Estimated by a model fitted to DFT

crystal; functional; remark; work of separation [J/m²]
B32 LiGa(100)/cubic InAs(100); estimated r2SCAN+rVV10; this method failed a lab check: work of separation; 1.63
6H SiC(0001)B/cubic Rb2Te(111); estimated r2SCAN+rVV10; -; 1.38
hexagonal GaS(0001)/cubic CdTe(111)B; estimated r2SCAN+rVV10; -; 0.22
CsCl-type TiTc(100)/face-centered cubic Ag(100); estimated r2SCAN+rVV10; -; 2.62
hexagonal BN(0001)/corundum-type Cr2O3(0001); estimated r2SCAN+rVV10; -; 0.44
CrSi2-type TaGe2(10-10)/trigonal SnSe2(0001); estimated r2SCAN+rVV10; this method failed a lab check: work of separation; 1.46
cubic AuZn(100)/chalcopyrite-type ZnSnSb2(100); estimated r2SCAN+rVV10; this method failed a lab check: work of separation; 1.2
P63/mmc CrSb(0001) on P6/mmm YCu5(0001); estimated r2SCAN+rVV10; -; 2.19
Fm-3m TiN(100) on Pm-3m SmRh(110); estimated r2SCAN+rVV10; -; 1.99
film of Ca(111) on LaPO4(010) (monazite structure); estimated r2SCAN+rVV10; this method failed a lab check: a work of adhesion's change between two substrates; 0.79
orthorhombic MgSiN2(100)/tetragonal CuAlS2(101); estimated r2SCAN+rVV10; -; 1.45
C11b TaNi2(001)/pyrite-type PdSb2(110); estimated r2SCAN+rVV10; -; 3.19
cubic SrPd2(111)/PbFCl-type LaSF(001); estimated r2SCAN+rVV10; this method failed a lab check: work of separation; 1.26
cubic RuAl(110)/cubic ScAl3(110); estimated r2SCAN+rVV10; -; 4.07
tetragonal V8N(110)/pyrite-type PtAs2(100); estimated r2SCAN+rVV10; this method failed a lab check: work of separation; 3.86
Fm-3m TaN(100) on P63/mmc NbSe2(0001); estimated r2SCAN+rVV10; -; 1.85
α-V3S(100)/C11b TaNi2(112); estimated r2SCAN+rVV10; -; 4.68
α-Al(111)/trigonal Rb2PtC2(10-10); estimated r2SCAN+rVV10; this method failed a lab check: work of separation; 0.38
monoclinic MoO2(010)/cubic MgPd(110); estimated r2SCAN+rVV10; -; 1.74
R-3m HgIn(01-12) on Pnma IrSi(011); estimated r2SCAN+rVV10; -; 1.8
orthorhombic LaAsTe(001)/orthorhombic RuGa2(001); estimated r2SCAN+rVV10; -; 1.49
NaCl-type NaH(100)/trigonal CaMg2N2(10-11); estimated r2SCAN+rVV10; -; 0.86
monoclinic TaTe2(20-1)/rhombohedral Y2C(0001); estimated r2SCAN+rVV10; -; 2.41
face-centered cubic Ni(111)/orthorhombic Cu3Sn(001); estimated r2SCAN+rVV10; -; 3.13